Surrogate-model predictions

crystal & theory & remark & interface separation energy [J/m2] \\
\hline
I4/mmm Gd$_2$BiO$_2$(101) on P$\bar{3}$m1 MgBe$_2$N$_2$(10$\bar{1}$1) & ML-estimated r2SCAN+rVV10 & this method failed a lab check: work of separation & 0.62 \\
C2/m Ni3Sn4(001) on Fm-3m PaAs(100) & ML-estimated r2SCAN+rVV10 & - & 1.9 \\